A fitted model's guesses:

With ML-HSE06 with spin–orbit coupling, we obtain for the GaSb0.5625As0.4375/In0.25Al0.1875Ga0.5625As interface, coherently strained to (110)-oriented GaP (remark: this method failed a lab check) a valence band discontinuity ΔEv (positive if higher in GaAs0.4375Sb0.5625) of 0.75 eV.

With ML-HSE06 with spin–orbit coupling, we obtain for the Al0.0625Ga0.9375As0.6875P0.3125/Ga0.875In0.125As interface, coherently strained to (001)-oriented GaAs (remark: this method failed a lab check) a valence band discontinuity ΔEv (positive if higher in Al0.0625Ga0.9375As0.6875P0.3125) of -0.18 eV.

Calculations on In0.4375Al0.5625As0.25P0.75/Ge on Ge(110) with ML-HSE06 with spin–orbit coupling (remark: this method failed a lab check) yield a valence band discontinuity ΔEv (positive if higher in In0.4375Al0.5625As0.25P0.75) of -1.20 eV.

With ML-HSE06 with spin–orbit coupling, we obtain for the In0.0625Al0.125Ga0.8125N/Al0.8125In0.1875N interface, coherently strained to (0001)-oriented Al0.375Ga0.625N (remark: this method failed a lab check) a valence band discontinuity ΔEv (positive if higher in In0.0625Al0.125Ga0.8125N) of 0.30 eV.

Calculations on the MgSe0.5625S0.4375/Mg0.25Zn0.75Se interface, coherently strained to (001)-oriented InP with ML-HSE06 with spin–orbit coupling (remark: this method failed a lab check) yield a valence band discontinuity ΔEv (positive if higher in MgS0.4375Se0.5625) of -0.92 eV.

With ML-HSE06 with spin–orbit coupling, we obtain for the In0.5Ga0.5As0.9375P0.0625/In0.5Al0.5As0.5P0.5 interface, coherently strained to (001)-oriented InP (remark: this method failed a lab check) a valence band discontinuity ΔEv (positive if higher in In0.5Ga0.5As0.9375P0.0625) of 0.38 eV.

With ML-HSE06 with spin–orbit coupling, we obtain for the In0.125Al0.0625Ga0.8125As/In0.25Al0.75P0.8125Sb0.1875 interface, coherently strained to (001)-oriented GaAs (remark: this method failed a lab check) a valence band discontinuity ΔEv (positive if higher in In0.125Al0.0625Ga0.8125As) of 0.35 eV.

Calculations on the GaSb/Al0.0625In0.9375As interface, coherently strained to (110)-oriented Al0.1875Ga0.8125Sb with ML-HSE06 with spin–orbit coupling (remark: this method failed a lab check) yield a valence band discontinuity ΔEv (positive if higher in GaSb) of 0.62 eV.